Values estimated by a neural network (not first-principles results).

When Sc<sub>2</sub>IrCu (space group Fm-3m) is calculated with ML-DFT-r2SCAN, the states at the Fermi level is 0.54 per eV per atom.
When V<sub>4</sub>Ag<sub>5</sub>Pd<sub>10</sub>Au<sub>5</sub> (space group P-31m) is calculated with ML-DFT-r2SCAN, the states at the Fermi level is 0.57 per eV per atom.
When CaMn<sub>3</sub>Ga<sub>4</sub>O<sub>12</sub> (space group Im-3) is calculated with ML-r2SCAN+U, the states at the Fermi level is 0.32 per eV per atom.
When Ba3Sn4Te (space group I4/mcm) is calculated with ML-DFT-r2SCAN, the states at the Fermi level is 0.41 per eV per atom.
We ran ML-DFT-r2SCAN on Ce<sub>2</sub>Ga<sub>2</sub>Co<sub>3</sub>B<sub>2</sub>Pt (space group Fdd2) and found that its states at the Fermi level is 0.7 per eV per atom.
We ran ML-r2SCAN+rVV10 on Bi<sub>2</sub>Hf<sub>3</sub>Se<sub>6</sub> (space group P6<sub>3</sub>/mcm) and found that its states at the Fermi level is 0.36 per eV per atom.
We ran ML-DFT-r2SCAN on Mn2CoRh (space group Imm2) and found that its states at the Fermi level is 0.56 per eV per atom.
When La<sub>2</sub>Cu<sub>4</sub>GeAl<sub>3</sub> (space group P-4m2) is calculated with ML-DFT-r2SCAN, the states at the Fermi level is 0.56 per eV per atom.
When YAl<sub>19</sub>In<sub>7</sub>Ir<sub>21</sub>Pt<sub>2</sub> (space group P4/mmm) is calculated with ML-DFT-r2SCAN, the states at the Fermi level is 0.20 per eV per atom.
We ran ML-DFT-r2SCAN on ScMgPdCu (space group F-43m) and found that its states at the Fermi level is 0.58 per eV per atom.
We ran ML-DFT-r2SCAN on NbMnNi<sub>2</sub> (space group P4/mmm) and found that its states at the Fermi level is 0.42 per eV per atom.
When Ti4Co2In4As (space group P2/m) is calculated with ML-DFT-r2SCAN, the states at the Fermi level is 0.39 per eV per atom.
When Ru<sub>2</sub>Zn<sub>8</sub>Al (space group C2/m) is calculated with ML-DFT-r2SCAN, the states at the Fermi level is 0.30 per eV per atom.
We ran ML-DFT-r2SCAN on Ni<sub>5</sub>AgP<sub>2</sub> (space group Immm) and found that its states at the Fermi level is 0.54 per eV per atom.
When TiSc<sub>2</sub>B<sub>4</sub> (space group Im-3m) is calculated with ML-DFT-r2SCAN, the states at the Fermi level is 0.38 per eV per atom.
When Ca<sub>2</sub>Ag<sub>13</sub> (space group P-1) is calculated with ML-DFT-r2SCAN, the states at the Fermi level is 0.30 per eV per atom.
We ran ML-DFT-r2SCAN on Ca<sub>2</sub>CoSi<sub>2</sub>Ge<sub>2</sub>Ir (space group Pbam) and found that its states at the Fermi level is 0.31 per eV per atom.
When PdMg (space group P6<sub>3</sub>/mmc) is calculated with ML-DFT-r2SCAN, the states at the Fermi level is 0.35 per eV per atom.
When LaIr<sub>12</sub>B<sub>6</sub> (space group Cmc2<sub>1</sub>) is calculated with ML-DFT-r2SCAN, the states at the Fermi level is 0.62 per eV per atom.
We ran ML-DFT-r2SCAN on Sr<sub>12</sub>InGa<sub>6</sub> (space group R-3) and found that its states at the Fermi level is 0.52 per eV per atom.
We ran ML-DFT-r2SCAN on Hf<sub>3</sub>Co<sub>4</sub>As<sub>4</sub> (space group Pm) and found that its states at the Fermi level is 0.34 per eV per atom.
We ran ML-DFT-r2SCAN on Ba<sub>4</sub>PdPt<sub>3</sub>Si<sub>4</sub> (space group P1) and found that its states at the Fermi level is 0.38 per eV per atom.
We ran ML-DFT-r2SCAN on MoPt<sub>8</sub> (space group P-3m1) and found that its states at the Fermi level is 1.1 per eV per atom.
We ran ML-DFT-r2SCAN on Co<sub>6</sub>Cu<sub>5</sub>Te<sub>12</sub>P<sub>4</sub>Se<sub>8</sub> (space group Fd-3m) and found that its states at the Fermi level is 0.27 per eV per atom.
We ran ML-DFT-r2SCAN on CrPt3Zn2 (space group Cmmm) and found that its states at the Fermi level is 0.33 per eV per atom.
We ran ML-r2SCAN+rVV10 on La<sub>24</sub>Ni<sub>4</sub>Pd<sub>2</sub>Pt<sub>3</sub> (space group C2/m) and found that its states at the Fermi level is 1.0 per eV per atom.
When Sr<sub>2</sub>AgIn<sub>6</sub> (space group P-3m1) is calculated with ML-DFT-r2SCAN, the states at the Fermi level is 0.44 per eV per atom.
When TiZn4 (space group Cmcm) is calculated with ML-DFT-r2SCAN, the states at the Fermi level is 0.45 per eV per atom.
We ran ML-r2SCAN+rVV10 on CrSbSe<sub>4</sub> (space group C2/m) and found that its states at the Fermi level is 0.23 per eV per atom.
We ran ML-DFT-r2SCAN on CaSc<sub>5</sub>TiPt<sub>3</sub>W<sub>6</sub> (space group P-4m2) and found that its states at the Fermi level is 0.63 per eV per atom.
We ran ML-DFT-r2SCAN on CaPd<sub>6</sub>SiCo<sub>3</sub> (space group P-6m2) and found that its states at the Fermi level is 0.53 per eV per atom.
When Ni<sub>2</sub>RuPt (space group P4/mmm) is calculated with ML-DFT-r2SCAN, the states at the Fermi level is 0.9 per eV per atom.